Estimated by a model fitted to DFT

hafnium oxide (Pca21), Fe hopping between interstitial positions, polar orthorhombic, q=+3 by ML-DFT (r2SCAN) → migration barrier 2.94 eV
wurtzite gallium nitride (P63mc), W–S complex (W_{Ga}–S_{N}) by ML-estimated hybrid DFT (HSE06) (remark: shallow levels aren't counted) → charge-state transition level (2+/+) referenced to the VBM 2.15 eV
4H-silicon carbide (P63mc), Ni–H complex (Ni_{i}–H_{i}) by surrogate hybrid DFT (HSE06) (remark: shallow levels aren't counted) → charge-state transition level (2+/+) referenced to the VBM 0.03 eV
lanthanum aluminate (R-3c), Sn hopping between interstitial positions, rhombohedral, q=+2 by ML-hybrid DFT (HSE06) → migration barrier 1.53 eV
IGZO (P2/m), W–Na complex (W_{Ga}–Na_{Zn}), compositionally ordered alloy by surrogate hybrid DFT (HSE06) (remark: shallow levels aren't counted) → charge-state transition level (2+/+) under the CBM 0.62 eV
tetragonal SrTiO3 (I4/mcm), C on Sr's site next to Cu on Ti's site by ML-predicted hybrid DFT (HSE06) (remark: shallow levels aren't counted) → charge-state transition level (+/0) referenced to the VBM 1.3 eV
wurtzite zinc oxide (P63mc), Sc–F complex (Sc_{Zn}–F_{O}) by estimated hybrid DFT (HSE06) → pair binding energy ((F_{O}–Sc_{Zn})^{2+} from F_{O}^{+} + Sc_{Zn}^{+}, positive if bound) -0.66 eV
HfZrO4 (Pc), Na on Zr's site next to interstitial Cr, an ordered alloy by estimated hybrid DFT (HSE06) → pair binding energy (neutral defects, positive if bound) 7.32 eV
zinc-blende aluminum arsenide, Fe–F complex (Fe_{i}–F_{As}) by surrogate hybrid DFT (HSE06) (remark: shallow levels aren't counted) → charge-state transition level (-/2-) referenced to the VBM 1.93 eV
bixbyite indium oxide, H–H complex (H_{i}–H_{i}) by ML-hybrid DFT (HSE06) → pair binding energy (neutral defects, positive if bound) -0.28 eV
theta-alumina (C2/m), Si–Lu complex (Si_{O}–Lu_{Al}) by ML-hybrid DFT (HSE06) → pair binding energy ((Lu_{Al}–Si_{O})^{2-} from Lu_{Al}^{0} + Si_{O}^{2-}, positive if bound) 0.49 eV
β-silicon nitride, Sn–P complex (Sn_{Si}–P_{Si}) by surrogate hybrid DFT (HSE06) → pair binding energy (p-type limit, E_F = E_v, positive if bound) 0.14 eV
cubic boron arsenide, F–Al complex (F_{i}–Al_{B}) by surrogate hybrid DFT (HSE06) → pair binding energy (neutral defects, positive if bound) 0.41 eV
β-gallium oxide (C2/m), Nb–Li complex (Nb_{Ga}–Li_{Ga}) by ML-estimated hybrid DFT (HSE06) → pair binding energy (neutral defects, positive if bound) 5.52 eV
anatase (titanium dioxide), vacancy–Te complex (Vac_{O}–Te_{O}) by ML-predicted hybrid DFT (HSE06) → pair binding energy ((Te_{O}–Vac_{O})^{6+} from Te_{O}^{4+} + Vac_{O}^{2+}, positive if bound) -0.01 eV
diamond cubic silicon (Fd-3m), Cu–Cr complex (Cu_{i}–Cr_{i}) by surrogate hybrid DFT (HSE06) (remark: shallow levels aren't counted) → charge-state transition level (2+/+) referenced to the VBM 0.35 eV
wurtzite beryllium oxide (P63mc), Ti–Na complex (Ti_{Be}–Na_{Be}) by surrogate hybrid DFT (HSE06) → pair binding energy ((Na_{Be}–Ti_{Be})^{-} from Na_{Be}^{-} + Ti_{Be}^{0}, positive if bound) 0.29 eV
w-aluminum nitride, Ta–Ag complex (Ta_{Al}–Ag_{Al}) by estimated hybrid DFT (HSE06) (remark: shallow levels aren't counted) → charge-state transition level (-/2-) referenced to the VBM 5.31 eV
Y2O3 (Ia-3), Ar migration by the interstitial mechanism, bixbyite, charge 0 by estimated hybrid DFT (HSE06) → migration barrier 1.28 eV
boron nitride (P63/mmc), Co hopping between interstitial positions, hexagonal, q=+1 by ML-estimated DFT (r2SCAN) → migration barrier 0.26 eV
monoclinic ZrO2 (P21/c), Ag on Zr's site next to Cl on O's site by surrogate hybrid DFT (HSE06) → pair binding energy ((Ag_{Zr}–Cl_{O})^{0} from Ag_{Zr}^{-} + Cl_{O}^{+}, positive if bound) 1.59 eV
alpha-quartz germanium dioxide, Ni–Al complex (Ni_{Ge}–Al_{Ge}) by ML-hybrid DFT (HSE06) → pair binding energy ((Al_{Ge}–Ni_{Ge})^{-} from Al_{Ge}^{-} + Ni_{Ge}^{0}, positive if bound) 0.32 eV
hexagonal lanthanum oxide, Re–N complex (Re_{La}–N_{O}) by surrogate hybrid DFT (HSE06) → pair binding energy ((N_{O}–Re_{La})^{3+} from N_{O}^{0} + Re_{La}^{3+}, positive if bound) 1.28 eV
zircon-type ZrSiO4, Be–S complex (Be_{i}–S_{O}) by estimated hybrid DFT (HSE06) → pair binding energy ((S_{O}–Be_{i})^{6+} from S_{O}^{4+} + Be_{i}^{2+}, positive if bound) -2.06 eV